Neural-network predictions for known or invented materials (not simulated directly).

ML-r²SCAN predicts that VIr3 deposited on indium phosphide (001) has a specific interface energy γi of 0.84 J m-2.
ML-r²SCAN+rVV10 with HSE06 band edges predicts that RbLaO2(10-14) with a calcium sulfide (100) overlayer has a hole barrier from CaS into RbLaO2 of 0.76 eV.
ML-r²SCAN+rVV10 gives Pt(001) on Ta-ended TaN(0001) (ε-TaN structure) (remark: this method failed a lab check) a W_sep of 6.50 J m-2.
ML-r²SCAN+rVV10 with HSE06 band edges gives hafnium(0001) deposited on β-YF3-structured yttrium fluoride (111) an n-type Schottky barrier height of 3.12 eV.
ML-r²SCAN predicts that Rh3AlSe6 (R3) (temperature: 300) has a direction-averaged phonon thermal conductivity of the isotopically pure crystal at 300 K from the Boltzmann transport equation with r2SCAN of 8.5 W/(m·K).
ML-r²SCAN gives a neutral B vacancy (V_B) in Ni4Y3B4N3 (I4/mmm) (B-rich chemical potentials) a defect formation energy of 1.85 eV.
ML-r²SCAN with HSE06 band edges predicts that Ca5Si3 deposited on zinc oxide (10-10) (remark: this method failed a lab check) has an n-type Schottky barrier height of -0.16 eV.
ML-HSE06 + SOC predicts that the Si0.9375In0.0625/Si0.59375Ge0.3125Sn0.09375 heterojunction on a (001) GaP substrate (remark: this method failed a lab check) has an electron barrier from Si0.9375In0.0625 into Si0.59375Ge0.3125Sn0.09375 of 0.04 eV.
ML-r²SCAN predicts that a (100)-oriented surface of Al2SrSi2 (Pnma) has a work function φ of 2.69 eV.
ML-r²SCAN+rVV10 predicts that Fm-3m Co2MnGe(110) on P-3m1 SnSe2(0001) (remark: this method failed a lab check) has a W_sep of 1.71 J m-2.
ML-r²SCAN+rVV10 with HSE06 band edges gives a NdPt2(100) contact to cadmium fluoride (111) (remark: this method failed a lab check; 4f levels left out) an n-type Schottky barrier height of 0.14 eV.
ML-r²SCAN predicts that In3AgPd2Mn3 (P-62m) has a room-temperature resistivity of 23.7 μΩ-cm.
ML-r²SCANh gives Bi3AsHg2S2 (C2) an estimated band gap of 0.13 eV.
ML-r²SCAN predicts that In0.58W0.22Mg0.2O1.73 glass (remark: a learned potential made the glass) has a static relative permittivity of 15.7.
ML-r²SCAN gives PtBiZrO2 (P-3m1) a bulk elastic modulus of 130 GPa.
ML-r²SCAN predicts that Au9GeGa2 (P4/mmm) has a Drude plasma frequency of 5.95 eV.